Machine-learning estimates, not calculations

Cu₆Sn₅ (100)/LaPb₃ (110) interface by surrogate r²SCAN+rVV10 -> work of separation 1.54 J m⁻²
Ga (111)/Ti₃B₄ (001) interface by surrogate r²SCAN+rVV10 -> work of separation 3.03 J m⁻²
Ru (0001) on top of anti-CdI2-structured Nb₂C (0001) by surrogate r²SCAN+rVV10 (remark: this method has passed no lab check, and failed one on pairs that react) -> work of separation 5.84 J m⁻²
Ti₂GaN (10-10)/Ir (100) interface by surrogate r²SCAN+rVV10 -> work of separation 3.66 J m⁻²
InPS₄ (100)/InP (100) interface by surrogate r²SCAN+rVV10 -> work of separation 1.25 J m⁻²
GaP (111)B/AlAs (111)B interface by surrogate r²SCAN+rVV10 -> work of separation 1.74 J m⁻²
TaSb₂ (10-1)/ZnSiO₃ (100) interface by surrogate r²SCAN+rVV10 (remark: this method failed a lab check: work of separation) -> work of separation 0.53 J m⁻²
Pd₂B (110)/TaB₂ (0001) interface by surrogate r²SCAN+rVV10 -> work of separation 3.83 J m⁻²